{"compound": "CuFeInO4", "space_group": "Cm", "method": "ML-r2SCAN", "shear modulus [GPa]": 52}
{"compound": "La(111) coating on Y2Si2O7(110)", "method": "ML-r²SCAN+rVV10 with HSE06 band edges", "electron Schottky barrier [eV]": 1.5}
{"compound": "Sr3MoTe5(011) slab", "space_group": "P-1", "method": "ML-r²SCAN+rVV10", "specific surface energy [J/m^2]": 0.4}
{"compound": "LiTaIrAl(110) slab", "space_group": "F-43m", "method": "ML-r2SCAN", "specific surface energy [J/m^2]": 2.5}
{"compound": "CdS0.8125Se0.1875/Al0.6875Ga0.3125Sb on InP(001)", "method": "ML-HSE06 with spin–orbit coupling", "remark": "this method failed a lab check", "hole barrier from CdS0.8125Se0.1875 into Al0.6875Ga0.3125Sb [eV]": -1.9}
{"compound": "RbTlIn2Se4", "space_group": "I422", "method": "ML-HSE06", "predicted bandgap [eV]": 2.5}
{"compound": "R-3c AlF3(10-11) on I-42d CuInS2(101)", "method": "ML-r²SCAN+rVV10", "remark": "this method failed a lab check", "work of separation (WoS) [J/m^2]": 0.8}
{"compound": "Ba2RuO5", "space_group": "I4mm", "method": "ML-HSE06", "high-frequency dielectric constant": 3.7}
{"compound": "Lu2Zn3InNi5Pt6", "space_group": "Imma", "method": "ML-r2SCAN", "shear modulus [GPa]": 69}
{"compound": "Ta2O5-Al2O3 glass (molar ratio 64:36)", "method": "ML-r²SCAN+rVV10", "remark": "a learned potential made the glass", "energy of formation [eV per atom]": -3.1}
{"compound": "WO3(001) with a CaCO3(0001) overlayer", "method": "ML-r²SCAN+rVV10", "remark": "this method failed a lab check", "work of separation (WoS) [J/m^2]": 0.5}
{"compound": "GeO2-SiO2-WO3-Al2O3 glass (molar ratio 77.7:11.4:7.3:3.6)", "method": "ML-r2SCAN", "remark": "a learned potential made the glass", "ε(0)": 5.7}
{"compound": "Ca4PdAg3", "space_group": "P4/mmm", "method": "ML-r2SCAN", "B_0 [GPa]": 44}
{"compound": "TaOs2", "space_group": "P63/mmc", "system": "(11-22) surface", "method": "ML-r2SCAN", "E_vac − E_F [eV]": 4.7}
{"compound": "Hf4Zr2Cu3As9", "space_group": "P-4m2", "method": "ML-PBEsol with spin–orbit coupling", "electrical resistivity at 300 K [uOhm cm]": 35}
{"compound": "AgSnSeS", "space_group": "P4/mmm", "method": "ML-r²SCAN+rVV10", "ΔH_f [eV per atom]": -0.3}
{"compound": "Ti2Mo2N3", "space_group": "R3m", "method": "ML-r2SCAN", "B_0 [GPa]": 311}
{"compound": "RbCaF3(110) with a rhombohedral LaAlO3(10-14) overlayer", "method": "ML-r²SCAN+rVV10", "remark": "this method failed a lab check", "work of separation (WoS) [J/m^2]": 2.1}
{"compound": "NaScP2Pd6", "space_group": "Fdd2", "method": "ML-r2SCAN", "B_0 [GPa]": 128}
{"compound": "Sr3ZnN", "space_group": "Pm-3m", "method": "ML-r²SCAN+rVV10", "predicted bandgap [eV]": 0.0}
{"compound": "bilayer CrMnS4", "method": "ML-r²SCAN+rVV10", "remark": "this method failed a lab check", "reversible work of separation per unit interface area [J/m^2]": 0.37}
{"compound": "Sr3TaF11", "space_group": "P2_1/c", "method": "ML-r²SCAN+rVV10", "effective mass of a hole (m*_h) [m0]": 18}
{"compound": "MnTi2O6", "space_group": "C2/m", "method": "ML-HSE06", "high-frequency dielectric constant": 6.4}
{"compound": "non-crystalline Ga66Ge27Sn7", "method": "ML-r²SCAN+rVV10", "remark": "a learned potential made the glass", "volumetric mass density [g/cc]": 5.7}